Estimates, from a fitted model

# ML-estimated volume per atom [Å³]; ML-estimated Debye temperature [K]
Zr2AgBaF11: 14.53 257
HgCo2O4: 10.70 342
ZnPr2S2O12: 13.06 375
BaCuS2: 22.9 267
LaLiC4O8: 11.92 374
Cr2CuNa4O9: 13.25 366
RbNaWH4O6: 13.13 261
Ba2CuFeCa2O6: 14.98 367
ZnTa2H16C5Cl2O9 (space group P-1): 10.62 279
Ru6ScAs4: 14.80 366
TmAgSe1.88O0.12: 23.3 202
Ti6Tl6Cu23Pd3: 14.25 284
PtK2As2: 27.9 180
YGe3 (space group Pm-3m): 19.65 303
CsAs3S6Pb: 26.5 173
SrNiP2H4O9: 10.04 502
Mo4Y5O16: 12.24 516
Pt4Cd12Sm3: 21.0 213
RbBr3W: 32.2 116
BaAl3Dy3O12: 12.16 512
BaNd4: 39.7 139
Ge3H14C6K2O6 (space group P21212): 11.23 282
Ga0.34Co0.66MgO2 (space group R-3m): 9.87 636
CoH6In6Br2N4: 16.20 223
MgSb2S2O4F12: 15.21 213
CS4Cl6 (space group P42/ncm): 26.4 152
NiSn4Y: 22.5 255
Mo3P3H15C3S5: 13.00 258
TaInTe2O8: 14.09 308
Eu2CoSi2O7 (space group P-421m): 13.95 411
Ag2PClO3: 15.11 200
Tm7H7ClO2 (space group P21): 14.01 316